{"formula": "tetragonal Y2TaNbSi2", "sg": "P-4m2", "case": "(001) surface plane", "xc": "ML-r2SCAN", "surface energy [J/m²]": 0.97}
{"formula": "orthorhombic Ga2SiSe5", "sg": "C2221", "xc": "ML-r2SCAN and r2SCAN+rVV10", "static dielectric constant": 9.3}
{"formula": "monoclinic LaSb3S6", "sg": "Pc", "case": "(010) surface plane, from the bulk band edges", "xc": "ML-HSE06", "ionization potential [eV]": 6.08}
{"formula": "hexagonal SrZn2", "sg": "P6/mmm", "xc": "ML-r2SCAN", "shear modulus [GPa]": 16.8}
{"formula": "tetragonal YCrGeO6", "sg": "P42nm", "case": "for T = 300 K", "xc": "ML-r2SCAN+U", "isotopically pure lattice thermal conductivity [W/(m K)]": 4.5}
{"formula": "monoclinic V8CuPt6Rh3", "sg": "C2/m", "xc": "ML-r2SCAN", "shear modulus [GPa]": 113}
{"formula": "R-3c NdAlO3(10-14) on P4/mmm MnIr(110)", "xc": "ML-r2SCAN+rVV10", "remark": "this method failed a lab check", "work of separation [J/m²]": 2.10}
{"formula": "amorphous Al60Si24Ta16 oxide", "xc": "an ML model of a learned potential", "density [g/cm³]": 3.64}
{"formula": "cubic Cs3TeF", "sg": "Pm-3m", "xc": "ML-HSE06", "predicted band gap [eV]": 3.12}
{"formula": "amorphous Ga5Se90S5 (at.%)", "xc": "ML-r2SCAN+rVV10", "remark": "a learned potential made the glass", "density [g/cm³]": 4.14}
{"formula": "tetragonal Mg4Ga3Bi4Au5", "sg": "P4/mmm", "xc": "ML-r2SCAN", "shear modulus [GPa]": 14.3}
{"formula": "In0.5Ga0.5As/GaAs0.125Sb0.875 interface grown on InP(001)", "xc": "ML-HSE06 + spin-orbit coupling", "remark": "this method failed a lab check", "hole barrier from the first layer into the second [eV]": -0.73}